Estimates, from a fitted model

# ML-estimated elastic stiffness constant C13 [gigapascals]
hexagonal intermetallic Mn₀.₉₇Ni₀.₀₃ (space group P6₃/mmc): 38.7
MoSiO₄: 137
Lu5Pt3: 79
rhombohedral CoCl₃ (cobalt chloride) (space group R3̄c): 18.7
Zn₀.₉₆Li₀.₀₄O (zinc lithium oxide): 103
ErLiRh₃F₁₃ (erbium lithium rhodium fluoride): 41.5
CS: 2.33
HoNi₂B₂N: 142
CaBiF (calcium bismuth fluoride): 29.8
GeC: 73
intermetallic Gd₂Ga₃: 41.7
YPSe₄: 20.9
Nd1.88Sr0.12CuO4: 90
MgPtF₆ (magnesium platinum fluoride): 31.5
Zr₀.₇₁Ce₀.₂₉O₂ (zirconium cerium oxide): 98
ScCO₃: 81
AgErO₂ (silver erbium oxide): 81
F₂: 2.73
hexagonal intermetallic YSc₂ (space group P6₃/mmc): 26.5
FePO₃: 62
Al₀.₄₇Ga₁.₅₃O₃ (aluminum gallium oxide): 140
CoOs₆O₁₃ (cobalt osmium oxide): 198
TbZn3Cr3CoO15: 65